Machine-learning estimates, not calculations

ordered zinc-blende In0.5Ga0.5As, platinum interstitial migration, neutral charge state
functional: ML-DFT (r2SCAN)
migration barrier: 0.5 eV